# Approximate values from a learned model (not simulated directly)

orthorhombic Zn6Co2In (space group Immm), (100) surface by ML-DFT (r2SCAN) => surface energy per unit area 1.05 J m⁻²
F-43m CdS(110) on Fd-3m C(110), fit 3 by ML-r2SCAN+rVV10 with HSE06 band edges => hole barrier from the film into the substrate -0.51 eV
monoclinic Li2NbO3 (space group C2/m) by ML-DFT (r2SCAN) (remark: without LO-TO splitting) => maximum zone-center phonon frequency (no LO-TO splitting) 682 cm-1
cubic Zn4P6N12Se (space group I-43m), Se-on-Zn antisite defect by ML-r2SCAN with HSE06 band edges (remark: further charges may be stable) => (0/-1) CTL above the VBM 2.81 eV
orthorhombic Bi2InTaO7 (space group Imma), (121) surface, from the bulk band edges by ML-DFT (r2SCAN) => ionization energy 6.05 eV
Sn8Sb8Te84 glass by ML-r2SCAN+D3 (remark: a learned potential made the glass) => predicted electronic band gap ignoring tail states 0.85 eV
orthorhombic CdAlSbTe (space group Pmn2_1) by ML-DFT (r2SCAN) => electron effective mass m* 0.115 m0
orthorhombic Tl4SnI6 (space group Pbam) by ML-hybrid DFT (HSE06) => predicted band-gap energy 2.45 eV